# Properties predicted by machine learning for materials that may not exist (not calculations)

crystal, method, electron barrier height [eV]
rock salt-structured LiF(110) covered by Zn(0001), ML-r²SCAN+rVV10 with HSE06 band edges, 5.71
orthorhombic perovskite-structured CaZrO3(001) covered by Cu(001), ML-r²SCAN+rVV10 with HSE06 band edges, 1.81
scheelite-structured BaWO4(001) covered by Al(111), ML-r²SCAN+rVV10 with HSE06 band edges, 1.36
Cd(0001) on YF3(111) (β-YF3 structure), ML-r²SCAN+rVV10 with HSE06 band edges, 3.86